# Approximate values from a learned model for materials that may not exist (not simulated directly)

BaBi2F12 [P-1] / ML-r²SCAN+rVV10 / hole effective mass: 20.5 m0
CaH3SBr3 [Cm] / ML-r²SCAN+rVV10 / hole effective mass: 2.77 m0
Zn2InAgSe3S [C2/c] / ML-r²SCAN+rVV10 / hole effective mass: 0.72 m0
NaSrC5O5·2H2O [Pbcm] / ML-r²SCAN+rVV10 / hole effective mass: 4.5 m0
Sc3Tl6InB2Te12 [P-1] / ML-r²SCAN+rVV10 / hole effective mass: 0.55 m0
RbAc(SO4)2 [P-1] / ML-r²SCAN / hole effective mass: 10.6 m0
C10H20N2O3 [P1] / ML-r²SCAN+rVV10 / hole effective mass: 9.1 m0
SeOF2 [P21/c] / ML-r²SCAN+rVV10 / hole effective mass: 4.1 m0
Rb2SOF4 [Cmcm] / ML-r²SCAN / hole effective mass: 19.0 m0
Ba3SrTa2O9 [P-3m1] / ML-r²SCAN / hole effective mass: 2.59 m0
Bi2Se5O13 [P-1] / ML-r²SCAN+rVV10 / hole effective mass: 5.4 m0
BaZr3H6S2O2 [P-1] / ML-r²SCAN / hole effective mass: 0.99 m0